# A fitted model's guesses for known or invented materials

Calculations on YAg (111) [Pm-3m] on top of tungsten diselenide (0001) [P63/mmc] with ML-r2SCAN+rVV10 yield a minimum interfacial distance of 2.82 Å.
Calculations on the Ba-Cu-Ga compound BaCu4Ga2 (#140) with ML-DFT (r2SCAN) yield a ρ × λ (worst axis) of 16.2 ×10⁻¹⁶ Ω m².
Calculations on Li2SrSiS4 (I-42m) with ML-DFT (r2SCAN) yield a mass-specific isochoric heat capacity at 298 K of 0.665 J/(g K).
With ML-r2SCAN+rVV10 with HSE06 band edges, we obtain for tungsten (100) [Im-3m] on top of thallium tetrafluoroaluminate (001) [P4/mmm] (remark: this method failed a lab check) an EF − Ev at the interface of 3.86 eV.
Calculations on LaCrAsO6 (#163) with ML-r2SCAN+U yield a vibrational zero-point energy of 71.8 meV per atom.
Calculations on a vacant Se site (VSe) in CuYSeS (#9) with ML-r2SCAN with HSE06 band edges (remark: further charges may be stable) yield a (0/-1) thermodynamic transition level below the conduction band edge of 0.18 eV.
Calculations on Zr5Co2Rh (I4/mcm) with ML-DFT (r2SCAN) yield a root-mean-square Fermi velocity of 1.97 ×10⁵ m/s.
Calculations on Ge5H9N2O8Tb (C2221) with ML-hybrid DFT (HSE06) yield a refractive index n of 1.71.